Estimates from a network trained on simulations for possibly hypothetical materials (not simulated directly).

Zr2Pd on ZnO(000-1) | ML-r²SCAN | γ_int -4.6 J m⁻²
ScNiGa2 on H-terminated diamond(110) | ML-r²SCAN | γ_int 0.5 J m⁻²